1. YTa24In7N48 (P-1): ML-HSE06 hybrid DFT estimated E_gap 2.02 eV
2. N2 Y1 (I4/mmm, No. 139): ML-r2SCAN meta-GGA orientation-averaged linear expansion coefficient α(300 K) 13.2 10⁻⁶/K
3. melt-quenched amorphous Co-Zn-Sb-S (20 at.% Zn, 19 at.% Sb and 15 at.% S, balance Co): ML-r2SCAN+rVV10 (remark: a learned potential made the glass) mass density (ρ) 7.22 g/cm^3
4. Na4 Nb2 O7 (C2/m, No. 12): ML-HSE06 hybrid DFT estimated E_gap 5.45 eV
5. Ca2 Ru1 Sn2 (C2/m, No. 12): ML-r2SCAN meta-GGA plasma frequency 2.56 eV
6. N5 Ru1 Sr6 (Cmcm, No. 63): ML-r2SCAN meta-GGA (remark: without LO-TO splitting) maximum zone-center phonon frequency (no LO-TO splitting) 744 1/cm
7. S2 W1 (P63/mmc, No. 194), Nb atom occupying a W lattice site: an ML model of the study of a defect (r2SCAN+rVV10, against HSE06's band edges) (remark: further charges may be stable) defect formation energy for a midgap Fermi level, minimized over the allowed atomic chemical potentials -0.54 eV
8. melt-quenched amorphous Se-Ag-Ga-Ge (23 at.% Ag, 21 at.% Ga and 15 at.% Ge, balance Se): ML-r2SCAN+rVV10 (remark: a learned potential made the glass) formation energy per atom -0.23 eV/atom
9. Ba6 Ni3 Pt10 Y1 (I-4m2, No. 119): ML-r2SCAN meta-GGA plasma frequency 2.15 eV
10. Ca5Si2N6 (C2/m), interstitial H, in the growth that favours it most: ML-r2SCAN with HSE06 band edges (remark: further charges may be stable) formation energy with the Fermi level at midgap 1.00 eV
11. F3 H8 N2 Pb1 Rh1 Te2 (R3m, No. 160): ML-r2SCAN meta-GGA estimated E_gap 1.65 eV
12. Ba4 O10 Pt3 (Fmm2, No. 42), interstitial H: an ML model of the study of a defect (r2SCAN, against HSE06's band edges, with one trapped carrier's self-interaction removed) (remark: further charges may be stable) defect formation energy for a midgap Fermi level, minimized over the allowed atomic chemical potentials 0.73 eV
13. melt-quenched amorphous aluminum lutetium tantalum oxide (Al0.47Lu0.31Ta0.22O1.72): ML-r2SCAN+rVV10 (remark: a learned potential made the glass) formation energy per atom -3.35 eV/atom
14. melt-quenched amorphous Si-Ta-Al-O (cation ratio Si:Ta:Al = 82:12:6): ML-r2SCAN meta-GGA (remark: a learned potential made the glass) formation energy per atom -2.93 eV/atom
15. Ca1 Hf1 Mg30 O38 V4 (P1, No. 1), (0 1 0)-oriented surface: ML-r2SCAN meta-GGA ionization potential 2.08 eV
16. Cs2Rb4TcP4 (C2/m): ML-r2SCAN+rVV10 plasma frequency 0.72 eV
17. Cu3Al(001) (Pmmn) deposited on BaO2(001) (I4/mmm): ML-r2SCAN+rVV10 (remark: this method failed a lab check) ideal work of separation 2.40 J/m²
18. B2 Cl1 O4 Pr1 (P21, No. 4), at 300 K: ML-r2SCAN meta-GGA k_L (no isotope scattering) 3.3 W/(m·K)
19. P63/mmc Ta2AlC(0001) on Pm-3m Sr3SnO(111): ML-r2SCAN+rVV10 (remark: this method failed a lab check) ideal work of separation 2.62 J/m²
20. Be3 O7 W1 Zn1 (P-62c, No. 190), (0001)-oriented surface: ML-r2SCAN meta-GGA surface energy 0.83 J/m²
21. Sr2Sb2O7 weberite: ML-r2SCAN, quasi-harmonic to first order α_V/3 at room temperature (r2SCAN) 7.2 10⁻⁶/K
22. K2SnCl6(110) (Fm-3m)/Si(110) (Fd-3m) stack, lattice match 3: ML-r2SCAN+rVV10 with HSE06 band edges valence band offset of K2SnCl6 with respect to Si -2.89 eV
23. Fm-3m Au(111) on R-3m SrZrN2(10-14): ML-r2SCAN+rVV10 with HSE06 band edges (remark: this method failed a lab check) electron injection barrier 0.37 eV
24. Dy4 Hf2 Na3 O19 Os3 (R-3, No. 148), at 300 K: ML-r2SCAN meta-GGA k_L (no isotope scattering) 2.29 W/(m·K)